Surrogate-model predictions

Task: estimate the surrogate r²SCAN+rVV10 result for hexagonal YSi₂(112̄0) deposited on cubic Ca₃PN(100) (remark: this method failed a lab check: work of separation).
Answer: separation work 1.35 J m⁻²

Q: What does surrogate r²SCAN+rVV10 give for I4/mmm MoSi2(110) on I4/mcm AgAuF4(112) (remark: this method failed a lab check: work of separation)?
A: The separation work is 2.37 J m⁻².

Task: estimate the surrogate r²SCAN+rVV10 result for Be(0001) deposited on BeO(112̄0) (remark: this method failed a lab check: a work of adhesion's change between two substrates).
Answer: ideal work of separation (W_sep) 0.57 J m⁻²

Q: What does surrogate r²SCAN+rVV10 give for P-3m1 TiSe2(0001) on R-3c Al2O3(01-12) (remark: this method failed a lab check: work of separation)?
A: The separation work is 0.36 J m⁻².